These calculated values have been blurred a little, so none is exact

[approximate HSE06] monoclinic HfO2 [No. 14], Ca(Hf)-H(i): pairing energy (isolated defects minus complex) for Fermi energy at the conduction band edge = -0.07 eV
[approximate HSE06] 4H-SiC, B(Si)-Va(Si) (remark: B_Si–v_Si can rearrange into a lower defect; v_Si can rearrange into a lower defect): pairing energy (isolated defects minus complex) for (B(Si)–Va(Si))′′ formed from B(Si)′ + Va(Si)′ = -0.1 eV